A fitted model's guesses for known or invented materials (not first-principles results).

* AgBiP2S6 (space group P-1), F on S's site, in the growth that favours it most: ML-r²SCAN+rVV10 with HSE06 band edges (remark: further charges may be stable) formation energy (EF = Eg/2) 0.54 eV
* amorphous As15Si16Te69: ML-r²SCAN+D3 (remark: a learned potential made the glass) energy of formation 0.07 eV/atom
* tetragonal zinc silicon diarsenide (space group I-42d): ML-r²SCAN mean linear CTE at 300 K 6.5 ×10⁻⁶ K⁻¹
* monoclinic CuSi2N3 (space group Cc): ML-r²SCAN shear modulus μ 124 GPa
* orthorhombic Ra3ThS7 (space group Imm2): ML-r²SCAN+rVV10 compression modulus 45.9 GPa
* LaMg2Al4InAg2 (space group P1): ML-r²SCAN estimated bandgap energy 0.00 eV
* tetragonal BaZn3GeAs8 (space group I-42d): ML-r²SCAN compression modulus 53 GPa
* rhombohedral Cs2ZnPIO7 (space group R-3): ML-HSE06 estimated bandgap energy 4.25 eV
* tetragonal Sr2Pt4In3Sb (space group P-4m2): ML-r²SCAN estimated bandgap energy 0.00 eV
* orthorhombic lead pyrotantalate (space group Cmmm): ML-r²SCAN r2SCAN high-frequency relative permittivity 5.90
* body-centered cubic molybdenum, dilute Pd solute: ML-r²SCAN heat of solution with respect to the pure elemental solute 0.95 eV
* (11-20) rhombohedral Ce(HTiO2)3 surface (space group R3m), from the bulk band edges: ML-HSE06 ionization energy 4.37 eV
* Hf6CoCu (space group I4/mmm), (110) surface: ML-r²SCAN γ_surf 2.00 J/m2
* triclinic Rb6AsRuOF11 (space group P-1): ML-HSE06 ε∞ 2.16
* IrRh5Al7 (space group Imm2): ML-r²SCAN formation energy from the elements -1.03 eV/atom
* triclinic Cu7SiS7O23 (space group P-1): ML-r²SCAN hole effective mass mp* 12.4 m₀
* (11-1) monoclinic Rb4Bi2O5 surface (space group P2_1/m): ML-r²SCAN+rVV10 ionization energy 3.69 eV
* cubic nickel (space group P4_132), dilute Ti solute: ML-r²SCAN heat of solution with respect to the pure elemental solute -1.37 eV
* trigonal Nb12Si12Sb2As5 (space group P-3m1): ML-r²SCAN, quasi-harmonic to first order average linear CTE at 300 K (r2SCAN) 8.1 ×10⁻⁶ K⁻¹
* (011) orthorhombic BaPbAl4O8 surface (space group Imm2): an ML model of the study of adsorption in HSE06 (starting from r²SCAN's structures) ΔE_ads(H2O) at the HSE06 level -1.19 eV
* triclinic ordered Ba0.5Ca1.5FeCo3C4 (space group P1), vacancy-mediated cobalt self-diffusion, path: the easiest: ML-r²SCAN on a learned potential's paths migration energy ΔEm 1.99 eV
* tetragonal NaAgFe2S4 (space group I-4): ML-r²SCAN (remark: without LO-TO splitting) maximum zone-center phonon frequency (no LO-TO splitting) 362 cm-1
* orthorhombic MgZr2O5 (space group Cmcm), vacant oxygen site: ML-DD-RSH-CAM (remark: further charges may be stable) ε(+/0) − Ev 5.67 eV
* Na4VNi4RuO11 (space group P-4): ML-r²SCAN+U shear modulus μ 61 GPa
* Si0.5Sc0.3Al0.2O1.407N0.229 glass: ML-r²SCAN (remark: a learned potential made the glass) energy of formation -2.89 eV/atom
* rhombohedral CaY16Ti8Sn7S48 (space group R3): ML-r²SCAN+rVV10 formation energy from the elements -1.77 eV/atom
* interface of β-Al0.5In0.5GaO3 with β-AlGaO3 on β-Al0.25Ga1.75O3(010): an ML model of a dielectric-dependent hybrid + SOC (remark: this method failed a lab check) CBM of β-AlGaO3 relative to β-Al0.5In0.5GaO3 1.26 eV
* Y2BiO2(001)/PbTi3O7(100): ML-r²SCAN+rVV10 with HSE06 band edges (remark: this method failed a lab check) Ec − EF at the interface 0.40 eV
* 67.1HfO2·22Al2O3·11ZrO2 glass: ML-r²SCAN with HSE06's shift (remark: a learned potential made the glass; this method failed a lab check) estimated Tauc-plot optical bandgap 5.53 eV
* (010) orthorhombic Au5Pd surface (space group Cmmm): ML-r²SCAN γ_surf 1.03 J/m2
* orthorhombic CaIrBi2 (space group Cmcm): ML-r²SCAN shear modulus μ 20.4 GPa
* orthorhombic Nb6V3Ni3N2 (space group Imm2): ML-r²SCAN plasma frequency 1.74 eV